Estimates for ideal, clean interfaces

## Pm3̄n V₃Sn (100)/Fd3̄m C (110) interface
ML-r2SCAN+rVV10 results
remark: this method failed a lab check: work of separation
work of separation: 4.5 J m⁻²